Estimates for ideal, clean interfaces

Task: estimate the estimated r²SCAN+rVV10 result for P4/mmm TaRu(101) on Pnma NiSi(111).
Answer: work of separation (WoS) 4.26 J/m2